Machine-learning estimates, not calculations

ML-r2SCAN+rVV10 gives Na2HgO2(110) grown on ZnSe(110) a separation work of 0.5 J m⁻². ML-r2SCAN+rVV10 predicts that HfMo2(111) grown on MgSe(100) (remark: this method failed a lab check: work of separation) has a separation work of 1.8 J m⁻². ML-r2SCAN+rVV10 gives Cu(100) grown on CsCl(100) (remark: this method failed a lab check: work of separation) a separation work of 0.5 J m⁻². ML-r2SCAN+rVV10 gives P63/mmc Ta2AlC(0001) on P63/mmc Ru(10-10) a separation work of 6.4 J m⁻². ML-r2SCAN+rVV10 predicts that hexagonal Co(10-11) grown on VB(010) has a separation work of 5.6 J m⁻². ML-r2SCAN+rVV10 predicts that Im-3m Fe(110) on Fm-3m SnTe(111) (remark: this method failed a lab check: work of separation) has a separation work of 2 J m⁻². ML-r2SCAN+rVV10 predicts that YGe(010) grown on CoPt(101) has a separation work of 3.2 J m⁻². ML-r2SCAN+rVV10 gives TiSb2(110) grown on Pd5B2(201) a separation work of 2.6 J m⁻².